Surrogate-model predictions for real and hypothetical materials (not simulated directly):

C17H15N5O2 (P1) by ML-r2SCAN meta-GGA -> electronic permittivity by r2SCAN 3.00
CaSi on diamond(111) by ML-r²SCAN with HSE06 band edges (remark: this method failed a lab check) -> electron barrier 3.92 eV
Fr2NpF6(10-11) (P-3m1), from the bulk band edges by ML-r2SCAN meta-GGA -> ionization energy 5.16 eV
CaTiCr2PbS6 (P1) by ML-r2SCAN meta-GGA -> predicted band gap 0.35 eV
ordered KPuCuSe2.25S0.75 (Pmn2_1), migration of the S interstitial, path: the easiest by ML-HSE06 on a learned potential's paths -> migration barrier 0.56 eV
Cu4Au5Al (P4/mmm) by ML-r²SCAN+rVV10 -> bulk modulus 164 GPa
β-AlGa0.75In0.25O3–β-Ga2O3 heterointerface, coherently strained to (−201)-oriented β-Al0.75Ga1.25O3 by an ML model of a dielectric-dependent hybrid + spin-orbit coupling (remark: this method failed a lab check) -> hole barrier from the first layer into the second -0.01 eV
Cd2BiRuO6 (P2_1/c) by ML-r2SCAN meta-GGA -> mean electron effective mass 1.41 m_e
β-Ga0.5Al1.5O3–β-In0.25Al0.75GaO3 heterointerface, coherently strained to (−201)-oriented β-Ga2O3 by an ML model of a dielectric-dependent hybrid + spin-orbit coupling (remark: this method failed a lab check) -> hole barrier from the first layer into the second -0.42 eV
bcc Mo, dilute Al impurity by ML-r2SCAN meta-GGA -> heat of solution from its element -0.65 eV
stack of two WAg2Te4 monolayers by ML-r²SCAN+rVV10 (remark: this method failed a lab check) -> work of separation 0.322 J/m²
VRu3 (Pm-3m), migration of the Ru interstitial, path: the easiest by ML-r²SCAN on a learned potential's paths -> migration barrier 0.44 eV
Mo3Ti/HfO2 interface by ML-r2SCAN meta-GGA (remark: a learned potential made the glass) -> unrelaxed work of separation 3.06 J/m²
Ba8Sn2Pd2PtRh4 (R3m) by ML-r2SCAN meta-GGA -> shear modulus 11.5 GPa
AgNbO3–LaAlO3 heterointerface, coherently strained to (001)-oriented LaAl0.75Sc0.25O3 by an ML model of a dielectric-dependent hybrid + spin-orbit coupling (remark: this method failed a lab check) -> electron barrier from the first layer into the second 2.52 eV
NiFeRhO4 (Imma) by ML-r²SCAN+U -> bulk modulus 198 GPa
K2WF7 (C2/c) by ML-HSE06 hybrid DFT -> predicted band gap 2.32 eV
Al2(ZrO4)(OH)3Cl·6H2O (C2/c) by ML-r²SCAN+rVV10 -> bulk modulus 43.5 GPa
HfSe2 monolayer on a NbS2 electrode by ML-r²SCAN+rVV10 with HSE06 band edges (remark: this method failed a lab check) -> electron barrier 1.19 eV
La4SbTe2Se (P2/m) by ML-r²SCAN+rVV10 -> plasma frequency 3.32 eV
BaCoP2O7 (P-1), at 300 K by ML-r²SCAN+U -> isotopically pure lattice thermal conductivity 1.86 W/(m K)
GaAs0.0625Sb0.9375/GaAs on MgS0.45Se0.55(001) by ML-HSE06 + spin-orbit coupling (remark: this method failed a lab check) -> hole barrier from the first layer into the second 0.80 eV
Ge2HfO6 (Pnnm) by ML-HSE06 hybrid DFT -> predicted band gap 4.12 eV
β-AlGa0.75In0.25O3–β-AlGaO3 heterointerface, coherently strained to (001)-oriented β-Ga2O3 by an ML model of a dielectric-dependent hybrid + spin-orbit coupling (remark: this method failed a lab check) -> electron barrier from the first layer into the second 0.36 eV